At the ML-DFT (r2SCAN) level, Mo2O3(PO4)2 (space group Pnma) shows a hole mass of 6.6 m_e.